These calculated values have been blurred a little, so none is exact.

The short answer is that the approximate r2SCAN migration energy along [0 0 1] for interstitial Ar diffusion in β-Si3N4 (q=0) is 0.15 eV.
The E_m (3D) obtained with approximate r2SCAN for interstitial B diffusion in zinc-blende GaP (q=+1) is about 0.50 eV.
The approximate HSE06 E_m (3D) for interstitial Al diffusion in zinc-blende GaP (q=+1) is about 1.54 eV.
We report the approximate HSE06 E_m (3D) for interstitial Ga diffusion in anatase TiO2 (q=+3) as 0.62 eV.
Based on approximate HSE06, the E_m in the (0 0 1) plane for interstitial H diffusion in wurtzite BeO (q=+1) is estimated at 0.7 eV.
Estimated E_m (3D) for Pd migration by the vacancy mechanism in Cu (Fm-3m, fcc, on Cu's site, paired with a vacancy of Cu) (approximate r2SCAN): 1.07 eV.
The entry for V_Ge-mediated Sn_Ge diffusion in diamond-cubic Ge (q=-1, unpaired electrons: 1) (remark: At the lowest form or the saddle a carrier is only weakly bound, and spreads over much of the supercell; The program warned of excitonic_instability at the lowest form or on the highest hop, so an electronic state may not be the lowest) records the approximate r2SCAN E_m (3D) as about 1.26 eV.
Property: migration energy along [0 0 1]; system: interstitial F diffusion in zircon-type HfSiO4 (q=-1); approximate r2SCAN value: about 0.3 eV.
